Q: What does ML-r²SCAN+rVV10 give for Sc₃GaO₆ (space group R3̄)?
A: The mean electron effective mass is 3.6 m_e.

Task: estimate the ML-r2SCAN result for B-Si-Al-O-N glass (cation ratio B:Si:Al = 47:32:21, N/(N+O) = 0.5) (remark: a learned potential made the glass).
Answer: static dielectric constant 6.00

Task: estimate the ML-r²SCAN+rVV10 result for Zr–P–H glass (54 at.% Zr, 16 at.% P and 30 at.% H, ρ = 1.867 g/cm³) (remark: a learned potential made the glass).
Answer: Young's modulus 102 GPa

Q: What does ML-r2SCAN give for Sc₆CuBi₅ (space group Cmmm)?
A: The shear modulus is 31.4 GPa.